Estimates for ideal, clean interfaces

formula	method	work per unit area to separate the interface into two free surfaces [J/m²]
Cmce KO(010) on P-3m1 Sm2O2S(0001)	surrogate r²SCAN+rVV10	0.5